ML estimates for known or invented materials.

With ML-DD-r²SCANH with spin-orbit coupling, we obtain for Fr$_2$TeIClF$_4$ in P-1 a DD-r2SCANH minimum direct gap minus fundamental gap of 0.033 eV.

With ML-DD-r²SCANH with spin-orbit coupling, we obtain for Zr(CN2)2 in P21/c a DD-r2SCANH minimum direct gap minus fundamental gap of 0.094 eV.

With ML-DD-r²SCANH with spin-orbit coupling, we obtain for Be$_4$GeS$_5$ in P3m1 a DD-r2SCANH minimum direct gap minus fundamental gap of 0.786 eV.

Calculations on Y2Sc4Ge3S4O8 in P-1 with ML-DD-r²SCANH with spin-orbit coupling yield a DD-r2SCANH minimum direct gap minus fundamental gap of 0.127 eV.

With ML-DD-r²SCANH with spin-orbit coupling, we obtain for Mg$_4$Zn$_2$Cd$_3$Te$_9$ in Cc a DD-r2SCANH minimum direct gap minus fundamental gap of 0.000 eV.

Calculations on TlKSi$_6$As$_6$ in Pmc2$_1$ with ML-DD-r²SCANH with spin-orbit coupling yield a DD-r2SCANH minimum direct gap minus fundamental gap of 0.052 eV.

Calculations on Hf(CN$_2$)$_2$ in P2$_1$/c with ML-DD-r²SCANH with spin-orbit coupling yield a DD-r2SCANH minimum direct gap minus fundamental gap of 0.112 eV.

With ML-DD-r²SCANH with spin-orbit coupling, we obtain for Mg$_2$Sc$_2$In$_2$SiGeO$_{12}$ in Cc a DD-r2SCANH minimum direct gap minus fundamental gap of 0.014 eV.

With ML-DD-r²SCANH with spin-orbit coupling, we obtain for Rb$_2$Sc$_3$BO$_4$N$_2$ in P6$_3$/mmc a DD-r2SCANH minimum direct gap minus fundamental gap of 0.274 eV.

Calculations on KBaSnTaO$_6$ in P6$_3$mc with ML-DD-r²SCANH with spin-orbit coupling yield a DD-r2SCANH minimum direct gap minus fundamental gap of 0.000 eV.

Calculations on LiTaIrGa in F-43m with ML-DD-r²SCANH with spin-orbit coupling yield a DD-r2SCANH minimum direct gap minus fundamental gap of 0.609 eV.

With ML-DD-r²SCANH with spin-orbit coupling, we obtain for Na$_{12}$Ga$_4$AsP$_7$ in C2/m a DD-r2SCANH minimum direct gap minus fundamental gap of 0.023 eV.

With ML-DD-r²SCANH with spin-orbit coupling, we obtain for CdMg$_3$Se$_4$ in Pmn2$_1$ a DD-r2SCANH minimum direct gap minus fundamental gap of 0.000 eV.

Calculations on Cs$_2$Li$_2$TiS$_4$ in C222 with ML-DD-r²SCANH with spin-orbit coupling yield a DD-r2SCANH minimum direct gap minus fundamental gap of 0.133 eV.

Calculations on Be$_4$InAsSe$_4$ in I-4 with ML-DD-r²SCANH with spin-orbit coupling yield a DD-r2SCANH minimum direct gap minus fundamental gap of 0.204 eV.

Calculations on In$_3$GaSi$_8$Bi$_3$Sb in P-1 with ML-DD-r²SCANH with spin-orbit coupling yield a DD-r2SCANH minimum direct gap minus fundamental gap of 0.093 eV.